Machine-learning estimates, not calculations

{"formula": "zinc-blende BAs", "case": "complex formed by oxygen in an interstitial position and a boron self-interstitial (O_i–B_i)", "xc": "estimated HSE06", "pairing energy ((B_i-O_i)[0] from B_i[0] + O_i[0], energy released on pairing) [eV]": 1.11}
{"formula": "hexagonal GaN", "case": "complex formed by copper in an interstitial position and a chlorine-for-nitrogen substitution (Cu_i–Cl_N)", "xc": "surrogate HSE06", "pairing energy (p-type limit, EF = Ev, energy released on pairing) [eV]": -1.41}